Machine-learning estimates, not calculations

With ML-estimated HSE06, we obtain for the V_O-Cu_i complex in monoclinic HfO2 (P21/c) a binding energy of the pair in charge state +3 of 0.26 eV.
Calculations on the interstitial C atom carrying total charge -1 in GaAs (F-43m) (zinc-blende) with estimated r2SCAN yield a long-range migration barrier of 0.93 eV.
With surrogate HSE06, we obtain for Re_i, q = 0 in SiC (F-43m) (3C) an activation energy for migration of 2.01 eV.
Calculations on the Ag_Si-Pt_Si pair in diamond cubic Si (Fd-3m) with surrogate HSE06 yield an energy gain upon Ag_Si(-1) + Pt_Si(0) → Ag_Si–Pt_Si(-1) of 1.72 eV.